Within ML-DFT-r2SCAN, tetragonal SnRu2LaGe(001) in P4/nmm, tetragonal is found to have a specific surface energy of 1.29 J/m^2.

orthorhombic NiCoHg(001) in Amm2, orthorhombic was studied in ML-RPBE, where its CO adsorption energy (RPBE) equals -0.17 eV.

monoclinic CrMnSr2O6 in P21/c, monoclinic was studied in ML-DFT-r2SCAN, where its plasma frequency equals 1.12 eV.

Within ML-r²SCAN+rVV10, monoclinic AgRbBr2 in C2/c, monoclinic is found to have an effective mass of holes of 2.41 m_e.

tetragonal Pd2YP2 in I4/mmm, tetragonal was studied in ML-DFT-r2SCAN, where its plasma frequency equals 4.42 eV.

Within ML-r²SCAN with HSE06's shift, amorphous Si0.47La0.41Y0.12O0.9N0.55 (remark: a learned potential made the glass; this method failed a lab check) is found to have an estimated Tauc-plot optical bandgap of 4.04 eV.

Within ML-r²SCAN+rVV10 with HSE06 band edges, PdSe2 monolayer contacted by Ca2N (remark: this method failed a lab check) is found to have an n-SBH of 0.94 eV.

Within ML-r²SCAN+rVV10 with HSE06 band edges, P63/mmc BN(0001) deposited on Fm-3m Li2Se(111) is found to have a valence band offset of BN with respect to Li2Se of -2.10 eV.

The (31-3) surface of BiAsN in Cm (from the bulk band edges) was studied in ML-DFT-HSE06, where its VBM depth below vacuum equals 4.35 eV.

Within ML-r²SCAN+rVV10, PbSn4W5 in P3m1 is found to have an estimated Eg of 0.00 eV.

PtTe2 in contact with 3C-SiC(001) was studied in ML-DFT-r2SCAN, where its interfacial energy equals 1.45 J/m^2.

triclinic MoHg3Zn8S12(01-1) in P1, triclinic was studied in ML-DFT-r2SCAN, where its specific surface energy equals 0.40 J/m^2.

Within ML-r²SCAN+U on a learned potential's paths, Va_O migration in orthorhombic MnCa2O4 in Pbam, orthorhombic (ion charge: -2, path: the easiest) is found to have an Em of 0.93 eV.

Within ML-r²SCAN with HSE06's shift, amorphous Lu42Te34Sb24 (remark: a learned potential made the glass; this method failed a lab check) is found to have an estimated Tauc-plot optical bandgap of 1.56 eV.

monoclinic C6H18Cl2N6Pt in P21/c, monoclinic was studied in ML-r²SCAN+rVV10, where its shear modulus μ equals 5.3 GPa.

Within ML-r²SCAN with HSE06 band edges, ZrIr2 in contact with GaN(0001) (remark: this method failed a lab check) is found to have an n-SBH of 1.00 eV.

trigonal Ru2Co9AlTa in P-3m1, trigonal was studied in ML-DFT-r2SCAN, where its shear modulus μ equals 85 GPa.

Within ML-r²SCAN+rVV10, Ia-3 La2O3(110) with a Fm-3m SrS(100) overlayer (remark: this method failed a lab check) is found to have a work of separation of 0.71 J/m^2.

Within ML-DFT-HSE06, Sr3Pd3S4O2 in Pmmm is found to have an estimated Eg of 1.46 eV.

Within ML-DFT-r2SCAN, trigonal Ta2Tl4Si3Ru6O28 in P-3m1, trigonal is found to have an estimated Eg of 0.00 eV.

Within ML-DFT-r2SCAN, tetragonal ZnAg3La(110) in I4mm, tetragonal is found to have a workfunction of 3.61 eV.

monoclinic Al2Ag3Mg2 in C2/m, monoclinic was studied in ML-DFT-r2SCAN, where its electrical resistivity at 300 K equals 8.3 uOhm cm.

Within ML-DFT-r2SCAN, monoclinic Ni12Ga4In2Y3La6 in Pm, monoclinic is found to have an estimated Eg of 0.00 eV.

Within ML-DFT-HSE06, a Si-on-Ga substitution in triclinic HgGa2Al2As4S in P-1, triclinic (remark: further charges may be stable) is found to have a transition level ε(+/0) measured from the VBM of 1.60 eV.

Within ML-r²SCAN+rVV10 with HSE06 band edges, R-3 CaSnO3(10-14) deposited on P42/mnm TiO2(100), lattice match 2 is found to have a valence band offset of CaSnO3 with respect to TiO2 of -0.64 eV.

Within ML-r²SCAN+U, CsK2Mn3(Nb2O7)2Cl in P2/c is found to have a B0 of 64 GPa.

Within ML-DFT-r2SCAN, the (0001) surface of PBi3 in P-3m1 is found to have an Ead of H using r²SCAN of 0.63 eV.

Within ML-r²SCAN+rVV10, Rb2PbGeBr6 in P1 is found to have an effective mass of holes of 0.205 m_e.

amorphous Te87Si9Mg4 was studied in ML-r²SCAN+D3 (remark: a learned potential made the glass), where its estimated bandgap energy with band tails omitted equals 0.98 eV.

Within an ML model of a dielectric-dependent hybrid+SOC, the AgNbO3–PbHf0.5Ti0.5O3 heterointerface, coherently strained to (001)-oriented SrTiO3 (remark: this method failed a lab check) is found to have a valence band offset of AgNbO3 with respect to PbHf0.5Ti0.5O3 of -0.11 eV.

Within ML-r²SCAN+rVV10, C2H12N6O8Mo2Zn in I-42d is found to have an effective mass of holes of 10.0 m_e.

amorphous GeO2-Ta2O5-Al2O3 (molar ratio 63.9:25.2:10.9) was studied in ML-DFT-r2SCAN (remark: a learned potential made the glass), where its static relative permittivity equals 9.8.